Estimates, from a fitted model

# ML-estimated lattice constant c [Å]; ML-estimated Debye temperature [K]; ML-estimated enthalpy of formation [eV/atom]; ML-estimated thermal conductivity κ [W m⁻¹ K⁻¹]; ML-estimated Young modulus [GPa]
Al1 C1 Ni2 (space group P63/mmc): 10.23 462 -0.25 28.7 195
V2P0.0273Si0.8827C (space group P63/mmc): 14.10 681 -0.58 28.8 322
In5 Te6 (space group P-31c): 14.49 155 -0.39 0.62 38.5
Sb7Rh3 (space group P63mc): 8.32 288 -0.38 6.1 148
F1 K1 O3 Te1 Zn1 (space group P-6c2): 8.81 275 -1.86 1.02 52
Al1 Pt2 Tm1 (space group P6222): 7.48 245 -1.18 20.9 148
O2 Os1 Yb6 (space group P-62m): 5.17 194 -1.42 1.40 84
Ca1 H2 La1 Li1 O2 (space group I4/mmm): 12.03 465 -2.10 2.61 119
Ba1 Ca2 F1 Ga1 O4 (space group I4/mcm): 10.69 442 -3.17 2.41 141
ZrH3NSO7 (space group P41): 10.92 364 -1.69 1.40 49.6
Cr0.02Bi1.98Te3 (space group R-3m): 36.16 159 -0.16 1.46 46.8
Ba3 Fe2 O9 S1 (space group P63/mmc): 13.87 373 -2.49 2.65 112
InVRh2 (space group I4/mmm): 6.49 325 -0.39 5.2 209
Bi4 Eu1 In2 Ir4 (space group I-42m): 8.29 162 -0.27 2.54 97
Pr(SnCu)2 (space group I4/mmm): 11.59 268 -0.49 30.5 99
AgBi(SiSe3)2 (space group R-3): 20.15 186 -0.39 0.75 40.6
Ag1 Ge1 Y1 (space group P63/mmc): 4.582 338 -0.70 2.40 138
GdAl0.35Si1.65 (space group I41/amd): 12.30 353 -0.67 13.6 129
SrZnSi0.75Sn0.25 (space group P63/mmc): 11.44 312 -0.46 2.05 87
Cr6 Ge6 H12 O24 (space group R-3): 12.11 553 -1.69 4.34 138
As6 C6 Co1 Pb2 (space group P-3): 7.09 210 0.52 3.79 45.9
Eu2 Pt17 (space group P63/mmc): 4.583 222 -0.30 28.4 178
C4 Eu8 I9 O7 (space group P3m1): 10.21 162 -2.01 1.65 35.8
La3 N3 Se2 Si1 (space group R-3): 11.78 296 -1.85 2.59 113
SrGa0.26Al0.74Ge (space group P6/mmm): 5.37 279 -0.55 11.7 85
Fe1 O1 P1 Se2 (space group R-3): 13.87 218 -0.73 3.76 45.7
Mg0.88Li0.12 (space group P63/mmc): 6.53 404 -0.04 99 47.3
NaGaSe2 (space group I-42d): 8.91 186 -1.01 2.19 28.0
Ni2 O10 Ta3 Tl1 (space group P4/mmm): 12.11 403 -2.43 2.53 203
InBiS3 (space group P-31m): 13.65 210 -0.52 0.80 52
F2 N1 O2 P1 Pd1 (space group I-4): 8.29 241 -1.59 3.03 31.9
SiPO3 (space group R-3c): 14.81 444 -2.55 9.4 62